Estimated by a model fitted to DFT

orthorhombic PdGe (011)/cubic TlBr (100) interface
functional: estimated r²SCAN+rVV10
remark: this method failed a lab check: work of separation
work of separation W_sep: 0.49 J m⁻²

P42/mnm Ti2N(110) on R-3c LaCuO3(10-14)
functional: estimated r²SCAN+rVV10
work of separation W_sep: 6.23 J m⁻²

film of Ir (111) on Si3N4 (10−10) (α-silicon nitride structure)
functional: estimated r²SCAN+rVV10
remark: this method failed its lab check
work of separation W_sep: 2.59 J m⁻²

tetragonal V5Si3 (110)/cubic TiN (100) interface
functional: estimated r²SCAN+rVV10
work of separation W_sep: 2.69 J m⁻²

hexagonal Ti2AlC (0001)/rock-salt InTe (111) interface
functional: estimated r²SCAN+rVV10
work of separation W_sep: 2.79 J m⁻²

Fm-3m InTe(100) on Pm-3m CoAl(110)
functional: estimated r²SCAN+rVV10
work of separation W_sep: 1.41 J m⁻²

hexagonal Ti3Se4 (10-10)/cubic CdS (110) interface
functional: estimated r²SCAN+rVV10
remark: this method failed a lab check: work of separation
work of separation W_sep: 0.91 J m⁻²

film of Ba (110) on V-terminated VB2 (0001) (aluminium diboride type)
functional: estimated r²SCAN+rVV10
remark: this method has passed no lab check, and failed one on pairs that react
work of separation W_sep: 1.79 J m⁻²

orthorhombic Pd7Se4 (010)/cubic CaO (100) interface
functional: estimated r²SCAN+rVV10
remark: this method failed a lab check: work of separation
work of separation W_sep: 1.06 J m⁻²

β′-TaRu (110)/trigonal Ni2In3 (01-11) interface
functional: estimated r²SCAN+rVV10
work of separation W_sep: 3.01 J m⁻²

B2 HoMg (110)/monoclinic BiVO4 (010) interface
functional: estimated r²SCAN+rVV10
remark: this method failed a lab check: work of separation
work of separation W_sep: 3.28 J m⁻²

fcc Al (110)/cubic LaMg (110) interface
functional: estimated r²SCAN+rVV10
work of separation W_sep: 2.27 J m⁻²

Fm-3m Ag(111) on Immm Li2PdO2(001)
functional: estimated r²SCAN+rVV10
remark: this method failed a lab check: work of separation
work of separation W_sep: 0.62 J m⁻²

orthorhombic PtGe2 (110)/rutile RuO2 (110) interface
functional: estimated r²SCAN+rVV10
work of separation W_sep: 1.71 J m⁻²

TiO2 (100) (P42/mnm)/orthorhombic As2SO6 (001) interface
functional: estimated r²SCAN+rVV10
work of separation W_sep: 0.45 J m⁻²

cubic LiBr (100)/rock-salt MgO (100) interface
functional: estimated r²SCAN+rVV10
work of separation W_sep: 0.34 J m⁻²